Properties predicted by machine learning for known or invented materials (not first-principles results):

ML-r²SCAN run on orthorhombic CaAu4Ga2Al [Cmm2] finished: predicted energy gap = 0.00 eV
ML-r2SCAN+rVV10 run on triclinic Si3S7 [P-1] finished: predicted energy gap = 2.66 eV
ML-r²SCAN run on orthorhombic Y11Ag4Ga9 [Cmmm] finished: predicted energy gap = 0.00 eV
ML-r²SCAN run on tetragonal Ce14Y15Al9Ga2 [I4/mmm] finished: predicted energy gap = 0.00 eV